The ML-estimated forbidden gap of Tb2GaAs3 (space group F-43m), for what it's worth, is 0.71 eV.